{"formula": "CoMoO6Sr2", "sg": "P21/c, #14", "xc": "ML-r2SCAN+U", "estimated band gap with spin-orbit coupling [eV]": 1.87}
{"formula": "Ga14MoO24", "sg": "P1, #1", "xc": "ML-DFT-r2SCAN", "estimated band gap with spin-orbit coupling [eV]": 2.92}
{"formula": "Sr6Gd10ScNb11O50", "sg": "Fm-3m", "xc": "ML-DFT-HSE06", "estimated band gap with spin-orbit coupling [eV]": 4.15}
{"formula": "Cl6Hg3O2Pd", "sg": "P21/c, #14", "xc": "ML-DFT-HSE06", "estimated band gap with spin-orbit coupling [eV]": 2.52}
{"formula": "Ag8As2Ba3F38", "sg": "R3m, #160", "xc": "ML-DFT-HSE06", "estimated band gap with spin-orbit coupling [eV]": 1.85}
{"formula": "HfZrS6", "sg": "Pm", "xc": "ML-DFT-HSE06", "estimated band gap with spin-orbit coupling [eV]": 1.95}
{"formula": "AgS7SnY3", "sg": "P63, #173", "xc": "ML-DFT-HSE06", "estimated band gap with spin-orbit coupling [eV]": 2.53}
{"formula": "Ta4In3Cr", "sg": "P4/mmm", "xc": "ML-DFT-r2SCAN", "estimated band gap with spin-orbit coupling [eV]": 0.00}
{"formula": "BeCd2Sn2As6", "sg": "I-42m", "xc": "ML-DFT-r2SCAN", "estimated band gap with spin-orbit coupling [eV]": 0.02}
{"formula": "Cu2In3S7", "sg": "Cmc21", "xc": "ML-r2SCAN+rVV10", "estimated band gap with spin-orbit coupling [eV]": 0.00}
{"formula": "Mg7O28Sb15ScSe3", "sg": "Cmc21, #36", "xc": "ML-r2SCAN+rVV10", "estimated band gap with spin-orbit coupling [eV]": 1.93}
{"formula": "InGeSn4", "sg": "Immm", "xc": "ML-DFT-r2SCAN", "estimated band gap with spin-orbit coupling [eV]": 0.00}
{"formula": "Cs5InCl6", "sg": "C2/m", "xc": "ML-DFT-HSE06", "estimated band gap with spin-orbit coupling [eV]": 4.73}
{"formula": "BiHgOSb2Sn2", "sg": "P4/nmm, #129", "xc": "ML-DFT-HSE06", "estimated band gap with spin-orbit coupling [eV]": 0.00}
{"formula": "As4BeCdSi2", "sg": "I-42m, #121", "xc": "ML-DFT-r2SCAN", "estimated band gap with spin-orbit coupling [eV]": 0.42}
{"formula": "MgTi4Be3Pb8O24", "sg": "I4mm", "xc": "ML-DFT-HSE06", "estimated band gap with spin-orbit coupling [eV]": 1.79}